Surrogate-model predictions

crystal  method  remark  result
R-3c Zr3O(10-11) on Pm-3m HoHg(100)  surrogate r²SCAN+rVV10  -  work of interfacial separation 2.88 J m⁻²
terbium monotelluride (100) (Fm-3m) on top of MgAg(100) (Pm-3m)  surrogate r²SCAN+rVV10  -  work of interfacial separation 1.05 J m⁻²
P63/mmc NiSb(10-10) on Pnma NdBO3(101)  surrogate r²SCAN+rVV10  this method failed a lab check: work of separation  work of interfacial separation 0.37 J m⁻²
I4/mmm In(101) on P63/mmc SrIn2P2(0001)  surrogate r²SCAN+rVV10  this method failed a lab check: work of separation  work of interfacial separation 1.43 J m⁻²
P-3m1 TiS2(0001) on R-3 ScCl3(0001)  surrogate r²SCAN+rVV10  -  work of interfacial separation 0.21 J m⁻²
vanadium aluminum carbide (10-10) (P6₃/mmc) on top of Cu₂SnTe₃(010) (Imm2)  surrogate r²SCAN+rVV10  -  work of interfacial separation 1.08 J m⁻²
aluminum(100) (Fm-3m) on top of LiC(101) (Immm)  surrogate r²SCAN+rVV10  this method failed a lab check: work of separation  work of interfacial separation 0.42 J m⁻²
tantalum trisulfide (10-2) (P2₁/m) on top of titanium(10-11) (P6₃/mmc)  surrogate r²SCAN+rVV10  -  work of interfacial separation 3.47 J m⁻²
ruthenium aluminide (110)–gallium nitride (10−10) interface  surrogate r²SCAN+rVV10  this method failed its lab check  work of separation (WoS) 2.41 J m⁻²
LaRu₂(110) (Fd-3m) on top of ruthenium diantimonide (110) (Pnnm)  surrogate r²SCAN+rVV10  this method failed a lab check: work of separation  work of interfacial separation 2.54 J m⁻²
VTc(111) (Pm-3m) on top of manganese telluride (0001) (P6₃/mmc)  surrogate r²SCAN+rVV10  this method failed a lab check: work of separation  work of interfacial separation 2.27 J m⁻²
Pnnm RuSb2(010) on P-31m BaSb2O6(11-20)  surrogate r²SCAN+rVV10  -  work of interfacial separation 1.19 J m⁻²